crystal, functional, remark, ΔVt [V]
a-SiO2/a-HfO2 interface with Sr–La oxide interlayer (cation ratio 75:25), ML-r2SCAN meta-GGA, a learned potential made the glass; this method failed a lab check; the HfO2 is largely crystalline, -1.059
a-SiO2/a-HfO2 interface with Ra–Mo oxide interlayer (cation ratio 75:25), ML-r2SCAN meta-GGA, a learned potential made the glass; this method failed a lab check; the HfO2 is largely crystalline, -1.029
a-SiO2/a-HfO2 interface with B–Ag oxide interlayer (cation ratio 75:25), ML-r2SCAN meta-GGA, a learned potential made the glass; this method failed a lab check; the HfO2 is largely crystalline, -0.624
a-SiO2/a-HfO2 interface with Sn–U oxide interlayer (cation ratio 75:25), ML-r2SCAN meta-GGA, a learned potential made the glass; this method failed a lab check; the HfO2 is largely crystalline, -0.071